crystal & space group & system & method & remark & charge-state transition level (0/1−) referenced to the VBM [eV] \\
\hline
PbP6N12H4 & Fmm2 & Ga on N's site & ML-r²SCAN with HSE06 band edges & further charges may be stable & 2.79 \\
orthorhombic GaTeCl & Pnnm & N atom occupying a Te lattice site (N_{Te}) & ML-DD-RSH-CAM & further charges may be stable & 1.03 \\
tetragonal AgAlSiSe4 & I-4 & Al antisite on the Ag site (Al_{Ag}) & ML-r²SCAN+rVV10 with HSE06 band edges & further charges may be stable & 2.61 \\
cubic Ga3InSb4 & P-43m & Co atom occupying a Ga lattice site (Co_{Ga}) & ML-HSE06 & further charges may be stable & 0.00 \\
Ti7GeO16 & Pc & Ge vacancy & ML-r²SCAN with HSE06 band edges & further charges may be stable & 1.32 \\
tetragonal Ga2SbSe4 & P4/nnc & H interstitial (H_{i}) & ML-HSE06 & further charges may be stable & 1.46 \\
monoclinic AgAlP2S6 & C2 & S vacancy (V_{S}) & ML-HSE06 & further charges may be stable & 2.17 \\
monoclinic BaSi7N10 & Pc & K atom occupying a Ba lattice site (K_{Ba}) & ML-r²SCAN with HSE06 band edges & further charges may be stable & 1.10 \\
cubic Ag3NbSe4 & P-43m & Se vacancy (V_{Se}) & ML-r²SCAN+rVV10 with HSE06 band edges & further charges may be stable & 2.00 \\
monoclinic Pb2NbO2(SeO3)2Cl & P2_1 & S atom occupying a Cl lattice site (S_{Cl}) & ML-r²SCAN with HSE06 band edges & further charges may be stable & 1.74 \\
monoclinic Sb3O4F & Cc & Fe atom occupying a Sb lattice site (Fe_{Sb}) & ML-r²SCAN with HSE06 band edges & further charges may be stable & 1.80 \\
cubic BaSr15O16 & Im-3m & Li atom occupying a Sr lattice site (Li_{Sr}) & ML-HSE06 & further charges may be stable & 0.52 \\
Ca7Bi2S10 & P-1 & K on Ca's site & ML-r²SCAN with HSE06 band edges & further charges may be stable & 0.16 \\
BeGe2P2 & C2 & V on Ge's site & ML-r²SCAN with HSE06 band edges & further charges may be stable & 0.51 \\
orthorhombic Ta2Pd3Se8 & Pbam & H interstitial (H_{i}) & ML-DD-RSH-CAM & further charges may be stable & 1.12 \\
orthorhombic Li3AuSe2 & Ibam & F atom occupying a Se lattice site (F_{Se}) & ML-HSE06 & further charges may be stable & 1.41 \\